These calculated values have been blurred a little, so none is exact.

Modelling a bilayer with WSSe on top of MoSe2 with approximate r2SCAN+rVV10 with HSE06 band edges, one finds that the conduction band offset ΔEc (positive if lower in MoSe2) is about 0.3 eV.
Checked the approximate r2SCAN+rVV10 with HSE06 band edges valence band offset ΔEv (positive if lower in Sb2Se3) for the F-43m AlP(100)/Pnma Sb2Se3(100) interface and got -0.06 eV.
Next is a pair made of F on the O site and Nb on the Ti site in anatase (TiO2), where approximate HSE06 puts the E_bind (energy cost of separating the pair) for neutral defects at about 0.02 eV.
For reference, the approximate HSE06 E_bind (energy cost of separating the pair) for B_Si^• + N_O^• + h⁺ ⇌ (B_Si–N_O)^••• for B on Si's site next to N on O's site in alpha-quartz SiO2 (P3221) (remark: B_Si–N_O(+3) may not be converged; the host may rearrange around B_Si–N_O(+3)) is about 3.16 eV.
What does approximate r2SCAN+rVV10 with HSE06 band edges give for the Schottky barrier height for holes of P6_3/mmc Zr2N2S(0001) with a P-31m Ta2N(0001) overlayer (remark: this method failed a lab check: a barrier's change between two metals on one substrate)? about 1.7 eV.
Approximate r²SCAN predicts the lowest energy found at a separation of 3.84 Å relative to the nearest-neighbor pair (charge state -2) for a pair made of C on the O site and Zr on the Hf site in monoclinic HfO2 to be about 0.19 eV.
Q: What is the approximate r2SCAN+rVV10 work of interfacial separation for F-43m AlSb(110) on Pmn21 Cu2MgSiS4(010)? A: 0.35 J/m².
Property: metastable transition level ε(+2/+3) measured from the VBM; system: a pair made of O on the C site and a C monovacancy in 4H-SiC; approximate HSE06 value: about 0.4 eV.
Q: What is the approximate r2SCAN+rVV10 with HSE06 band edges Schottky barrier height for electrons for 1L-Bi2Se3 supported on TiN(110) (remark: the sheet didn't stay whole; this method failed a lab check: a barrier's change between two contacts, against spectra)? A: about -0.8 eV.
Modelling a pair made of C on the O site and a Li interstitial in beta-Ga2O3 (remark: the host may rearrange around C_O–Li_i(+3); the host may rearrange around C_O–Li_i(+4)) with approximate r²SCAN, one finds that the transition level ε(+3/+4) measured from the VBM is about 0.47 eV.
Note on a bilayer with LaOCl on top of BiITe (remark: this method failed a lab check: barrier for holes): valence band offset ΔEv (positive if lower in LaOCl) with approximate r2SCAN+rVV10 with HSE06 band edges is about 2.54 eV.
